These calculated values have been blurred a little, so none is exact

| formula | symmetry | system | theory | remark | result |
|---|---|---|---|---|---|
| HfO2 | Pca21 | Sc on Hf's site next to Zr on Hf's site | approximate HSE06 hybrid DFT | - | binding energy (positive if they attract) (Sc_Hf(-1) + Zr_Hf(0) → Sc_Hf–Zr_Hf(-1)) 0.5 eV |
| gallium(III) nitride | - | (F(i)–Cd(Ga)) defect complex | approximate HSE06 hybrid DFT | Cd_Ga–F_i(+1) can rearrange into a lower defect; Cd_Ga–F_i can rearrange into a lower defect; F_i can rearrange into a lower defect | binding energy (positive if they attract) (Cd_Ga(0) + F_i(+1) → Cd_Ga–F_i(+1)) 0.64 eV |